# Properties predicted by machine learning for materials that may not exist

With ML-r²SCAN, we obtain for LiPtS2 (lithium platinum sulfide) (space group C2/m) a conduction-band effective mass of 0.4 m0.
With ML-r2SCAN+D4, we obtain for Nd2SiC (space group Cmc21) a bulk modulus K of 75 GPa.
With ML-r²SCAN, we obtain for Pr3Co3Ga intermetallic (space group Cmcm) an ωp of 2.1 eV.
With ML-GGA-PBEsol, we obtain for BaMg4Zn4 intermetallic (space group P42/nmc) an electron-phonon resistivity at 300 K of 31 μΩ-cm.
Calculations on cubic ZnTe(100) with a tetragonal Ta2Ni(110) overlayer with ML-r2SCAN+rVV10 (remark: this method failed a lab check) yield an ideal work of separation (W_sep) of 2.6 J m⁻².
With ML-r2SCAN with HSE06 band edges, we obtain for ErGa2 on Si(110), with segregated Mo (remark: this method failed a lab check; 4f levels left out) an n-type SBH of 0.4 eV.
Calculations on the (10-3) surface plane of Zn2CdIn4Te9 (zinc cadmium indium telluride) (space group C2) with ML-r2SCAN+rVV10 yield a surface energy γ of 0.5 J m⁻².
Calculations on AcSbB (space group P4/nmm) with ML-r2SCAN+rVV10 yield an ωp of 3.8 eV.
With ML-r2SCAN+rVV10, we obtain for the Ga(010)–1L antimonene interface a rigid work of separation of 1.0 J m⁻².
Calculations on NbTcN (niobium technetium nitride) (space group P4/mmm) with ML-r²SCAN yield a ΔEf of -0.7 eV per atom.
Calculations on the (211) surface plane of YRu intermetallic (space group Pm-3m) with ML-r²SCAN yield a work function of 3.2 eV.
With ML-r²SCAN, we obtain for a crystalline Mo3HfC4 electrode on amorphous HfO2 (remark: a learned potential made the glass; this method failed a lab check) an effective work function (EWF) of 4.2 eV.
With ML-r²SCAN, we obtain for the (230) surface of ZnInAsTe (space group Pmn21) an ionization energy of 5.3 eV.
Calculations on ZrWO5 (zirconium tungsten oxide) (space group C2/c) with ML-r2SCANh yield a static k value of 21.
With ML-r2SCAN+rVV10, we obtain for K2Li2BeZnI8 (space group C2/m) a hole mass of 1.7 m0.
With ML-r2SCAN+rVV10 with HSE06 band edges, we obtain for the Pb(111)–1L Bi2Te3 interface (remark: this method failed a lab check) an n-type SBH of -0.8 eV.